A fitted model's guesses (not calculations)

At the ML-DD-RSH-CAM level, Pd replacing Mg in Bi₂Mg₄O₉ in P3̄c1, no. 165 (remark: further charges may be stable) shows a (0/-) acceptor level above the valence band of 4.22 eV. According to ML-DFT-HSE06, Mg replacing Al in Al₂SbAs in P4̄m2, no. 115 (remark: further charges may be stable) has a (0/-) acceptor level above the valence band of 0.07 eV. At the ML-r2SCAN+rVV10 with HSE06 band edges level, As replacing Se in barium triselenide in P4̄2₁m, no. 113 (remark: further charges may be stable) shows a (0/-) acceptor level above the valence band of 0.93 eV. According to ML-r2SCAN with HSE06 band edges, C replacing B in CaAlO(BO₃) in Ccc2, no. 37 (remark: further charges may be stable) has a (0/-) acceptor level above the valence band of 4.92 eV. According to ML-DFT-HSE06, Mn replacing Sc in ScInTe₃ in P3m1, no. 156 (remark: further charges may be stable) has a (0/-) acceptor level above the valence band of 0.08 eV. According to ML-r2SCAN+rVV10 with HSE06 band edges, Al replacing Sn in Ag₂BeSnSe₄ in I4̄, no. 82 (remark: further charges may be stable) has a (0/-) acceptor level above the valence band of 0.04 eV. According to ML-r2SCAN with HSE06 band edges, a Po vacancy in LuTaPo₄ in P2/c, no. 13 (remark: further charges may be stable) has a (0/-) acceptor level above the valence band of 0.56 eV. At the ML-r2SCAN with HSE06 band edges level, F replacing Se in Cu₂HgSiSe₃S in Cm, no. 8 (remark: further charges may be stable) shows a (0/-) acceptor level above the valence band of 1.06 eV. According to ML-r2SCAN+rVV10 with HSE06 band edges, N replacing Cd in Cd₂ZnSe₃ in Imm2, no. 44 (remark: further charges may be stable) has a (0/-) acceptor level above the valence band of 1.04 eV. According to ML-r2SCAN with HSE06 band edges, Co replacing Li in Li₃PaGe₂Se₆ in C222, no. 21 (remark: further charges may be stable) has a (0/-) acceptor level above the valence band of 1.48 eV. According to ML-r2SCAN with HSE06 band edges, Pm on W's site in Ba2SrWO6 in C2/m (remark: further charges may be stable; 4f levels left out) has a (0/-) acceptor level above the valence band of 1.32 eV. At the ML-r2SCAN+rVV10 with HSE06 band edges level, Cu vacancy in CuSi2Se in Pbca (remark: further charges may be stable) shows a (0/-) acceptor level above the valence band of 0.04 eV. At the ML-r2SCAN with HSE06 band edges level, K replacing Ba in Ba₃Na₅Ca₁₂Au₇O₂₇ in I4/mmm, no. 139 (remark: further charges may be stable) shows a (0/-) acceptor level above the valence band of 0.52 eV. According to ML-DFT-HSE06, Ti replacing Zr in polar orthorhombic zirconium oxide (remark: further charges may be stable) has a (0/-) acceptor level above the valence band of 3.80 eV. At the ML-DFT-HSE06 level, Cd replacing Al in Ca₃Al₂N₄ in C2/c, no. 15 (remark: further charges may be stable) shows a (0/-) acceptor level above the valence band of 0.68 eV. At the ML-r2SCAN with HSE06 band edges level, an As vacancy in CdSnAsP in I2₁2₁2₁, no. 24 (remark: further charges may be stable) shows a (0/-) acceptor level above the valence band of 0.53 eV. According to ML-r2SCAN with HSE06 band edges, an O vacancy in La₂Hf₂Ag₂As₂O₁₃ in P1̄, no. 2 (remark: further charges may be stable) has a (0/-) acceptor level above the valence band of 3.07 eV. At the ML-DFT-HSE06 level, Mg replacing Dy in dysprosium oxide fluoride in R3̄m, no. 166 (remark: further charges may be stable; 4f levels left out) shows a (0/-) acceptor level above the valence band of 0.96 eV. According to ML-r2SCAN with HSE06 band edges, an As vacancy in Cd₂SnSiAs₄ in I4̄, no. 82 (remark: further charges may be stable) has a (0/-) acceptor level above the valence band of 0.69 eV. According to ML-DFT-HSE06, Ni replacing K in K₃NaNb₄O₈F₈ in P2₁/m, no. 11 (remark: further charges may be stable) has a (0/-) acceptor level above the valence band of 4.24 eV. At the ML-r2SCAN+rVV10 with HSE06 band edges level, a Se antisite on the Cd site in Cd₂Si₃Se₇S in Cm, no. 8 (remark: further charges may be stable) shows a (0/-) acceptor level above the valence band of 1.70 eV. At the ML-r2SCAN with HSE06 band edges level, Ge on P's site in AcP in P63/mmc (remark: further charges may be stable) shows a (0/-) acceptor level above the valence band of 0.37 eV. At the ML-DFT-HSE06 level, Zr replacing Er in NaErS₂ in R3̄m, no. 166 (remark: further charges may be stable; 4f levels left out) shows a (0/-) acceptor level above the valence band of 3.19 eV. At the ML-r2SCAN with HSE06 band edges level, a Mg antisite on the Sn site in wurtzite-stannite copper magnesium tin sulfide (remark: further charges may be stable) shows a (0/-) acceptor level above the valence band of 0.12 eV. At the ML-DD-RSH-CAM level, a N vacancy in GaFeN₂ in Pmc2₁, no. 26 (remark: further charges may be stable) shows a (0/-) acceptor level above the valence band of 2.50 eV. At the ML-r2SCAN with HSE06 band edges level, an As vacancy in NaBaAs in P4/nmm, no. 129 (remark: further charges may be stable) shows a (0/-) acceptor level above the valence band of 1.71 eV. At the ML-r2SCAN with HSE06 band edges level, Au replacing Ca in Ca₂HfO₄ in Pbam, no. 55 (remark: further charges may be stable) shows a (0/-) acceptor level above the valence band of 2.47 eV. According to ML-DD-RSH-CAM, Te vacancy in LiBSeTe in Cc (remark: further charges may be stable) has a (0/-) acceptor level above the valence band of 1.82 eV. According to ML-DFT-HSE06, a Ba vacancy in BaSr₂BeO₄ in Pmn2₁, no. 31 (remark: further charges may be stable) has a (0/-) acceptor level above the valence band of 0.72 eV. At the ML-DD-RSH-CAM level, P replacing S in AgCd₂AlS₄ in I4̄2m, no. 121 (remark: further charges may be stable) shows a (0/-) acceptor level above the valence band of 1.64 eV. At the ML-r2SCAN+rVV10 with HSE06 band edges level, a K vacancy in K(NH₃)₂I in Cmm2, no. 35 (remark: further charges may be stable) shows a (0/-) acceptor level above the valence band of 1.60 eV. At the ML-r2SCAN+rVV10 with HSE06 band edges level, Ge replacing N in C₄H₆AgN₃ in I4̄2d, no. 122 (remark: further charges may be stable) shows a (0/-) acceptor level above the valence band of 2.13 eV.